# A fitted model's guesses for known or invented materials

[an ML model of a dielectric-dependent hybrid+SOC] CaSnO3/YScO3 on NdGaO3(001) (remark: this method failed a lab check): CBM of YScO3 relative to CaSnO3 = 2.47 eV
[ML-HSE06+SOC] Al0.625Ga0.375Sb/In0.0625Ga0.9375As0.3125Sb0.6875 heterojunction on InP(110) (remark: this method failed a lab check): VBM of Al0.625Ga0.375Sb relative to In0.0625Ga0.9375As0.3125Sb0.6875 = 0.01 eV
[ML-r2SCAN+rVV10] melt-quenched amorphous Zr16.2Ba15.8La11.8O36.5N19.7 (remark: a learned potential made the glass): volumetric mass density = 5.51 g cm⁻³
[ML-r2SCAN meta-GGA] Ir2YLa3 (R-3m), (01-15) surface: workfunction = 2.74 eV
[ML-HSE06 hybrid DFT] Cd2TiO4 (Fddd), P on O's site (remark: further charges may be stable): E(0/−) - E_VBM = 2.54 eV
[ML-HSE06+SOC] AlSb/In0.8125Al0.1875As0.125P0.875 heterojunction on InAs0.625P0.375(001) (remark: this method failed a lab check): VBM of AlSb relative to In0.8125Al0.1875As0.125P0.875 = 0.65 eV
[ML-r2SCAN meta-GGA] melt-quenched amorphous Te-Ge (28 at.% Ge, balance Te) (remark: a learned potential made the glass): ε(0) = 28.0
[ML-r2SCAN meta-GGA] Hg6In2Np3Dy2O18 (P2_1/c), neutral O vacancy, O-rich: E_form = 2.41 eV
[ML-r2SCAN meta-GGA] Sc2AlAsRu2 (P-4m2): shear elastic modulus = 59 GPa
[ML-r2SCAN+rVV10] NiCu3Hf3 (Fd-3m): K0 = 155 GPa
[ML-r2SCAN+rVV10] B2 RhZr, (110) surface: workfunction = 3.89 eV
[ML-r2SCAN+rVV10 with HSE06 band edges] Cu2Ga2Te3S (C2), Ge on S's site, in the growth that favours it most (remark: further charges may be stable): ΔHf (EF = E_VBM + Eg/2) = 1.20 eV
[ML-r2SCAN meta-GGA] Y3Co2Si4 (C2/m): Drude plasma energy ħΩ_p = 2.44 eV
[ML-r2SCAN+rVV10] Fe2Zn3SiS8 (P-4), (110) surface: surface energy σ = 0.70 J/m²
[ML-r2SCAN+D4] Bi6W2Hf (Pmmn), (010) surface: surface energy σ = 0.35 J/m²
[ML-RPBE] Sc2Ge5 (C2/m), (40-1) surface: RPBE adsorption energy of O = -0.99 eV
[ML-r2SCAN+U] InBi3O6 (Cmc2_1): estimated band gap = 2.52 eV
[ML-r2SCAN meta-GGA] (Eu,C)Ox-inserted amorphous SiO2/HfO2 (inserted cations: 75% Eu, 25% C) (remark: a learned potential made the glass; this method failed a lab check; the HfO2 is largely crystalline): threshold voltage shift = -0.430 V
[ML-r2SCAN meta-GGA] Zn3NiSc4 (P4/mmm), neutral Zn vacancy, Zn-rich: E_form = 1.55 eV
[ML-r2SCAN meta-GGA] AlGa2Fe (P6_3/mmc): estimated band gap = 0.00 eV
[ML-r2SCAN meta-GGA] Ge(PuO3)2 (P21/c), Ge and Pu on each other's sites, charge: 0: formation energy of a pair of neighbouring anti-site defects = 2.99 eV
[ML-r2SCAN+rVV10] ZrSiGe2Te4Au3 (P4/nmm): Drude plasma energy ħΩ_p = 3.37 eV
[ML-r2SCAN meta-GGA] Sn18InMn12La5 (Fm-3m): Drude plasma energy ħΩ_p = 2.20 eV
[ML-r2SCAN+rVV10 with HSE06 band edges] BiI3(01-12) with a Ti2O3(11-20) overlayer (remark: this method failed a lab check): n-type Schottky barrier = 0.01 eV